Values estimated by a neural network for real and hypothetical materials (not calculations):

TiAl3 on GaN(000-1) | ML-r²SCAN with HSE06 band edges (remark: this method failed a lab check) | Schottky barrier Φn 0.4 eV
Ti5Ge3/AlN(10-10) contact | ML-r²SCAN with HSE06 band edges (remark: this method failed a lab check) | Schottky barrier Φn 2.4 eV
TaB2/c-BN(110) contact | ML-r²SCAN with HSE06 band edges (remark: this method failed a lab check) | Schottky barrier Φn 3.1 eV
Hf2Ga3/InAs(110) contact | ML-r²SCAN with HSE06 band edges (remark: this method failed a lab check) | Schottky barrier Φn -0.5 eV